Approximate values: calculated results with some random noise added.

Evaluating the (+2/0) transition level above the valence band for a pair made of N incorporated on the O sublattice and H in an interstitial position ($\mathrm{N_{O}}$–$\mathrm{H_{i}}$) in rhombohedral LaAlO$_{3}$ (R$\bar{3}$c, #167) (remark: the host may rearrange around N_O–H_i(+2)) with approximate PBE0 gives 1.70 eV.
The approximate DFT-r2SCAN (+1/0) donor level above the valence band for N incorporated on the O sublattice ($\mathrm{N_{O}}$) in α-Al$_{2}$O$_{3}$ (R$\bar{3}$c, #167) is about 1.07 eV.
According to approximate HSE06+SOC, the E$_{v}$(InAs) - E$_{v}$(In$_{0.75}$Al$_{0.1875}$Ga$_{0.0625}$As) for InAs/In0.75Al0.1875Ga0.0625As on AlSb(001) equals -0.01 eV.
Approximate r²SCAN (VASP, relaxed) puts the Φ$_{Bn}$ shift for the Sn-on-Ge substitutional defect in the amorphous Ti$_{0.33}$(Si,Ge)0.67 overlayer on Si$_{0.5}$Ge$_{0.5}$ (contact sample 3, site 5, neighbouring atoms: 3 Ti and 2 Si) at about -0.2 eV.
The entry for C on O's site next to C on O's site in beta-Ga2O3 (C2/m) (remark: C_O–C_O(+4) may not be converged; the host may rearrange around C_O–C_O(+4)) records the approximate PBE0 (+4/+2) transition level above the valence band as about 2.2 eV.
With exchange and correlation described by approximate DFT-HSE06, the 2D migration barrier in the (0 0 1) plane for migration of the Ca interstitial in bulk 2H-WSe$_{2}$ (q = +2) (remark: r2SCAN's barrier changed by -0.26 eV from the smaller supercell to the larger, so it may not be converged in the cell's size) is about 2.08 eV.
What does approximate r²SCAN+rVV10 give for the work of interfacial separation of Sn(100)/Cu$_{3}$TaSe$_{4}$(110) (remark: this method failed a lab check: work of separation)? about 0.85 J m⁻².
Modelling P63/mmc Hf3Al3C5(0001) on P21/m TiS3(001) (remark: this method failed a lab check: a barrier's change between two metals on one substrate) with approximate r²SCAN+rVV10 with HSE06 band edges, one finds that the p-type Schottky barrier height is 0.99 eV.
